Calculated results with some random noise added

{"formula": "ZrSiO4", "sg": "I41/amd", "case": "one F atom in place of a host O atom as a nearest neighbour of the P-on-Si substitution", "xc": "approximate HSE06", "position of the +2/0 level above the VBM [eV]": 3.65}
{"formula": "β-Si3N4", "case": "Sn on Si's site", "xc": "approximate HSE06", "0/-2 charge-state transition energy above the VBM [eV]": 3.77}
{"formula": "alpha-Al2O3", "sg": "R-3c", "case": "C at an O site next to N in place of one O atom", "xc": "approximate HSE06", "E(+2/+1) − E_VBM [eV]": 3.13}
{"formula": "monoclinic HfO2", "case": "nearest-neighbor pair of an extra, interstitial F atom and a Zr_Hf substitution", "xc": "approximate HSE06", "remark": "the host may rearrange around Zr_Hf–F_i(0); Zr_Hf–F_i can rearrange into a lower defect", "ε(0/-1) referenced to the valence band edge [eV]": 1.46}
{"formula": "bixbyite In2O3", "case": "Mo replacing an In atom", "xc": "approximate HSE06", "ε(+3/+2) above the valence band maximum [eV]": 1.51}
{"formula": "crystalline InGaZnO4, with Ga and Zn ordered in rows", "case": "empty In lattice site with W occupying one In site as its nearest neighbour", "xc": "approximate HSE06", "ε(+1/0) − E_V [eV]": 0.71}
{"formula": "4H-SiC", "case": "nearest-neighbour configuration of a single Sc atom replacing Si and Cl on the C sublattice", "xc": "approximate HSE06", "+2/+1 thermodynamic level (from VBM) [eV]": 1.81}
{"formula": "monoclinic ZrO2", "case": "indium at a zirconium site", "xc": "approximate HSE06", "remark": "the host may rearrange around In_Zr(+1)", "transition level above valence band (+1/0) [eV]": 0.31}
{"formula": "2H-WSe2", "sg": "P63/mmc", "case": "Cl on the Se site next to Mo on the W site", "xc": "approximate HSE06", "transition level above valence band (+1/0) [eV]": 0.97}
{"formula": "ZB GaAs", "case": "Li interstitial next to Ga on the As sublattice", "xc": "approximate HSE06", "ε(+1/0) referenced to the valence band edge [eV]": 0.4}
{"formula": "HfSiO4", "sg": "I41/amd", "case": "fluorine substituting for oxygen paired with silicon substituting for hafnium", "xc": "approximate HSE06", "location of ε(0/-1) above the valence band edge [eV]": 5.47}
{"formula": "B4 ZnO", "case": "Sn at a site normally held by Zn with Cu substituting for Zn as its nearest neighbour", "xc": "approximate HSE06", "+2/+1 thermodynamic level (from VBM) [eV]": 1.84}
{"formula": "cubic diamond (C)", "case": "Be_C-Mg_C pair", "xc": "approximate HSE06", "ε(+1/0) − E_V [eV]": -0.1}
{"formula": "wurtzite GaN", "case": "B_Ga-Li_Ga pair", "xc": "approximate HSE06", "0/-1 level, VBM-referenced [eV]": 0.84}
{"formula": "rutile SnO2", "case": "complex of zinc on the tin site and a V_O vacancy", "xc": "approximate HSE06", "+1/0 thermodynamic level (from VBM) [eV]": 0.2}
{"formula": "hexagonal La2O3", "case": "Hf_La-Si_La pair", "xc": "approximate HSE06", "remark": "the host may rearrange around Hf_La–Si_La(0)", "transition level above valence band (+2/0) [eV]": 4.63}
{"formula": "wurtzite AlN", "case": "substitutional Ca on the Al site in the first coordination shell of a single S atom replacing N", "xc": "approximate HSE06", "remark": "at or just beyond a band edge in HSE06", "0/-1 thermodynamic level (from VBM) [eV]": 6.05}
{"formula": "zinc-blende InP", "case": "C_P-Zn_In complex", "xc": "approximate HSE06", "remark": "C_P–Zn_In(+3) has rearranged away from the named sites; C_P–Zn_In(+2) can rearrange into a lower defect; the host may rearrange around C_P–Zn_In(+2); at or just beyond a band edge in HSE06", "transition level for +3/+2 relative to the VBM [eV]": -0.14}
{"formula": "zinc-blende SiGe", "sg": "F-43m", "case": "single Si vacancy directly beside C substituting for Si, an ordered alloy", "xc": "approximate HSE06", "remark": "C_Si–v_Si(0) can rearrange into a lower defect; C_Si–v_Si can rearrange into a lower defect", "+1/0 level, VBM-referenced [eV]": -0.17}
{"formula": "c-Si", "case": "Sb substituting for Si next to interstitial N", "xc": "approximate HSE06", "transition level for +1/0 relative to the VBM [eV]": 0.43}
{"formula": "α-quartz SiO2", "sg": "P3221", "case": "vacant Si site beside an As atom occupying a Si site", "xc": "approximate HSE06", "remark": "As_Si–v_Si(-1) has rearranged away from the named sites; the host may rearrange around As_Si–v_Si(-1)", "position of the 0/-1 level above the VBM [eV]": 2.94}
{"formula": "zinc-blende ZnS", "sg": "F-43m", "case": "V_S-V_S pair", "xc": "approximate HSE06", "E(+2/0) − E_VBM [eV]": 1.35}
{"formula": "h-BN", "sg": "P63/mmc", "case": "Be at a site normally held by B in the first coordination shell of the B_N substitutional defect", "xc": "approximate HSE06", "remark": "B_N–Be_B(+1) may not be converged", "+1/0 level, VBM-referenced [eV]": 1.58}
{"formula": "α-Ge", "case": "Bi_Ge substitutional defect paired with S at a site normally held by Ge at nearest-neighbour distance", "xc": "approximate HSE06", "ε(+1/-1) referenced to the valence band edge [eV]": 0.68}